Rough figures, taken from calculations and perturbed at random

SiO2 in P3221, N migration by the vacancy mechanism, α-quartz, on O's site, paired with a vacancy of O, charge -1 by approximate r2SCAN (remark: At the highest saddle the closed shell isn't the lowest electronic state) → migration barrier (along [0 0 1]) 4.95 eV
h-BN, C–vacancy defect pair (CB–VB) by approximate HSE06 → transition level above valence band (0/-1) 2.4 eV
β-Si3N4 in P6_3/m, no. 176, Hf–O defect pair (HfSi–ON) by approximate HSE06 (remark: the host may rearrange around Hf_Si–O_N(-1)) → transition level above valence band (-1/-3) 4.51 eV
monoclinic HfO2 in P2_1/c, no. 14, Lu–Li defect pair (Lu_Hf–Li_i) by approximate HSE06 → binding energy (positive if they attract) (between neutral defects) 4.97 eV
SiC in F-43m, P migration by the vacancy mechanism, 3C, on Si's site, paired with a vacancy of Si, charge 0, unpaired electrons: 1 by approximate r2SCAN → migration barrier (in all three dimensions) 4.23 eV
Si, vanadium at an interstitial site by approximate HSE06 → transition level below conduction band (+1/0) -0.25 eV
zircon-type HfSiO4, Al hopping between interstitial positions, 3+ charge state by approximate HSE06 → migration barrier (along [0 0 1]) 0.89 eV
LiTaO3 in R3c, Sn migration by the interstitial mechanism, rhombohedral, charge +4 by approximate r2SCAN (remark: In r2SCAN the search met a form with two or more host atoms on other elements' sites, 2.0 eV under the path's top) → migration barrier (in all three dimensions) 3.99 eV